Estimates for ideal, clean interfaces

According to ML-r²SCAN+rVV10, gallium(111) [Cmce] with a SrHg(100) [Pm3̄m] overlayer has a W_sep of 1.93 J/m2.
At the ML-r²SCAN+rVV10 level, Mn₂Au(110) [I4/mmm] with a ZrNi₃(101̄0) [P6₃/mmc] overlayer shows a W_sep of 3.53 J/m2.
At the ML-r²SCAN+rVV10 level, Ba₂PCl(101̄4) [R3̄m] with a MnPd(001) [P4/mmm] overlayer (remark: this method failed a lab check: work of separation) shows a W_sep of 1.24 J/m2.
According to ML-r²SCAN+rVV10, hafnium oxide (101) [P4₂/nmc] with a red lead (110) [Pbam] overlayer has a W_sep of 0.74 J/m2.
At the ML-r²SCAN+rVV10 level, zinc cyanamide (100) [I4̄2d] with a CaGeN₂(101) [I4̄2d] overlayer shows a W_sep of 1.53 J/m2.
At the ML-r²SCAN+rVV10 level, YRh₂(111) [Fd3̄m] with a hafnium diboride (101̄1) [P6/mmm] overlayer shows a W_sep of 3.65 J/m2.
According to ML-r²SCAN+rVV10, a nickel(001) coating on magnesium tungstate (1̄11) (remark: this method failed a lab check: a work of adhesion's change between two substrates) has a W_sep of 1.34 J/m2.
At the ML-r²SCAN+rVV10 level, indium arsenide (111)A [F4̄3m] with a sodium selenide (111) [Fm3̄m] overlayer shows a W_sep of 0.53 J/m2.